ML-r2SCAN with HSE06 band edges predicts that Al on Ca's site in Al4CaSe7 in Pmn21 (in the growth that favours it most) (remark: further charges may be stable) has an E_form (E_F at midgap) of 0.98 eV. ML-r2SCAN+rVV10 predicts that Rb4Al2Bi4PbS12 in P-1 has an estimated E_gap of 2.12 eV.